# Estimates from a network trained on simulations for known or invented materials (not first-principles results)

Calculations on amorphous Zn-Si-In-O (cation ratio Zn:Si:In = 78:16:6) with ML-r2SCAN (remark: a learned potential made the glass) yield a dielectric constant κ (static) of 11.1. Calculations on amorphous Zr83La14Y3 oxide with ML-r2SCAN (remark: a learned potential made the glass) yield a dielectric constant κ (static) of 24.1. With ML-r2SCAN, we obtain for amorphous As40Se39Te21 (remark: a learned potential made the glass) a dielectric constant κ (static) of 15.4. Calculations on amorphous Hf-Ca-O (cation ratio Hf:Ca = 87:13) with ML-r2SCAN (remark: a learned potential made the glass) yield a dielectric constant κ (static) of 18.3. Calculations on amorphous (Al0.51Y0.49)2O3 with ML-r2SCAN (remark: a learned potential made the glass) yield a dielectric constant κ (static) of 13.5. With ML-r2SCAN, we obtain for amorphous zirconium magnesium aluminum oxide (Zr0.61Mg0.22Al0.17O1.695) (remark: a learned potential made the glass) a dielectric constant κ (static) of 18.9. With ML-r2SCAN, we obtain for amorphous boron aluminum magnesium oxide (B0.63Al0.22Mg0.15O1.425) (remark: a learned potential made the glass) a dielectric constant κ (static) of 5.30. With ML-r2SCAN, we obtain for amorphous Te-P-Sb (38 at.% P and 17 at.% Sb, balance Te) (remark: a learned potential made the glass) a dielectric constant κ (static) of 34.8.